Estimates for ideal, clean interfaces

ML-predicted r2SCAN+rVV10 run on magnesium hydride (101) with a barium metasilicate (001) overlayer finished: ideal work of separation (W_sep) = 0.9 J m-2
ML-predicted r2SCAN+rVV10 run on palladium (111)/molybdenum trioxide (100) interface (remark: this method failed a lab check: a work of adhesion's change between two substrates) finished: separation work = 0.89 J m-2
ML-predicted r2SCAN+rVV10 run on ZrPtGe (101) with a molybdenum (100) overlayer finished: ideal work of separation (W_sep) = 4.18 J m-2
ML-predicted r2SCAN+rVV10 run on Rb2PtS2 (011) with a Zr5Te6 (10-11) overlayer (remark: this method failed a lab check: work of separation) finished: ideal work of separation (W_sep) = 0.39 J m-2
ML-predicted r2SCAN+rVV10 run on Hf5Al3N (10-10) with a tantalum digermanide (10-10) overlayer finished: ideal work of separation (W_sep) = 3.01 J m-2
ML-predicted r2SCAN+rVV10 run on Pm-3m Na3OCl(110) on Fm-3m BaS(100) finished: ideal work of separation (W_sep) = 0.44 J m-2
ML-predicted r2SCAN+rVV10 run on Im-3m Mo(110) on I4/mmm Sr2ZnN2(110) (remark: this method failed a lab check: work of separation) finished: ideal work of separation (W_sep) = 2.36 J m-2
ML-predicted r2SCAN+rVV10 run on osmium (10-11) with a nickel (111) overlayer finished: ideal work of separation (W_sep) = 5.44 J m-2
ML-predicted r2SCAN+rVV10 run on gold (001)/V-terminated trivanadium silicide (111) interface (remark: this method has passed no lab check, and failed one on pairs that react) finished: separation work = 3.59 J m-2
ML-predicted r2SCAN+rVV10 run on P42/mnm IrO2(101) on Pm-3m TiRu(100) finished: ideal work of separation (W_sep) = 5.81 J m-2
ML-predicted r2SCAN+rVV10 run on molybdenum disilicide (001) with a TiRe (100) overlayer finished: ideal work of separation (W_sep) = 6.5 J m-2
ML-predicted r2SCAN+rVV10 run on Im-3m Mo(110) on P63/mmc Ti2GaC(10-10) finished: ideal work of separation (W_sep) = 3.09 J m-2
ML-predicted r2SCAN+rVV10 run on CuBSe2 (101) with a CoPt (100) overlayer (remark: this method failed a lab check: work of separation) finished: ideal work of separation (W_sep) = 2.18 J m-2
ML-predicted r2SCAN+rVV10 run on sodium fluoride (100) with an YAg (110) overlayer (remark: this method failed a lab check: work of separation) finished: ideal work of separation (W_sep) = 0.63 J m-2
ML-predicted r2SCAN+rVV10 run on TbNiSb (100) with an iron platinum (001) overlayer (remark: this method failed a lab check: work of separation) finished: ideal work of separation (W_sep) = 3.28 J m-2
ML-predicted r2SCAN+rVV10 run on aluminum nitride (0001)A with a platinum disulfide (0001) overlayer finished: ideal work of separation (W_sep) = 1.49 J m-2
ML-predicted r2SCAN+rVV10 run on Ba3P4 (100) with a NdGa2 (10-12) overlayer (remark: this method failed a lab check: work of separation) finished: ideal work of separation (W_sep) = 1.56 J m-2
ML-predicted r2SCAN+rVV10 run on rubidium selenide (110) with a sodium iodide (110) overlayer finished: ideal work of separation (W_sep) = 0.37 J m-2
ML-predicted r2SCAN+rVV10 run on cubic germanium telluride (100) with a scandium monosulfide (100) overlayer (remark: this method failed a lab check: work of separation) finished: ideal work of separation (W_sep) = 0.73 J m-2
ML-predicted r2SCAN+rVV10 run on P6/mmm YCu5(0001) on Fm-3m Co2MnSi(111) finished: ideal work of separation (W_sep) = 3.57 J m-2
ML-predicted r2SCAN+rVV10 run on tungsten carbide (10-11) with a Co2MnSi (110) overlayer finished: ideal work of separation (W_sep) = 4.11 J m-2
ML-predicted r2SCAN+rVV10 run on titanium diboride (10-12) with a hafnium (10-10) overlayer finished: ideal work of separation (W_sep) = 4.64 J m-2
ML-predicted r2SCAN+rVV10 run on hafnium (0001) with a ZrW2 (111) overlayer finished: ideal work of separation (W_sep) = 6.11 J m-2
ML-predicted r2SCAN+rVV10 run on niobium monoxide (100) with a LaPd3 (111) overlayer finished: ideal work of separation (W_sep) = 2.91 J m-2
ML-predicted r2SCAN+rVV10 run on K2HgO2 (110) with a zirconium diboride (11-20) overlayer (remark: this method failed a lab check: work of separation) finished: ideal work of separation (W_sep) = 2.3 J m-2
ML-predicted r2SCAN+rVV10 run on cesium chloride (100) with a magnesium (0001) overlayer (remark: this method failed a lab check: work of separation) finished: ideal work of separation (W_sep) = 0.26 J m-2
ML-predicted r2SCAN+rVV10 run on ditantalum nitride (11-2-1) with a dititanium oxide (01-11) overlayer finished: ideal work of separation (W_sep) = 4.62 J m-2
ML-predicted r2SCAN+rVV10 run on Pm-3n V3Ge(100) on P42/mnm ZnSb2O6(100) (remark: this method failed a lab check: work of separation) finished: ideal work of separation (W_sep) = 4.37 J m-2
ML-predicted r2SCAN+rVV10 run on Pm-3n Nb3Pt(111) on Fm-3m K2SnCl6(111) (remark: this method failed a lab check: work of separation) finished: ideal work of separation (W_sep) = 1.82 J m-2
ML-predicted r2SCAN+rVV10 run on P6/mmm MgB2(10-11) on P6/mmm TaB2(0001) finished: ideal work of separation (W_sep) = 4.14 J m-2
ML-predicted r2SCAN+rVV10 run on nickel ditelluride (0001) with a zirconium pentatelluride (010) overlayer finished: ideal work of separation (W_sep) = 0.28 J m-2
ML-predicted r2SCAN+rVV10 run on R3c Ag3AsS3(11-20) on R-3m CuCrO2(1-102) finished: ideal work of separation (W_sep) = 1 J m-2